# Values estimated by a neural network for known or invented materials

Compound; Symmetry; Functional; Remark; Result
tetragonal RhCo2P; I4/mcm, no. 140; ML-r²SCAN; -; predicted energy gap 0.0 eV
ScV on amorphous HfSiO4; -; ML-r²SCAN; "a learned potential made the glass; this method failed a lab check"; Φ_m,eff 3.7 eV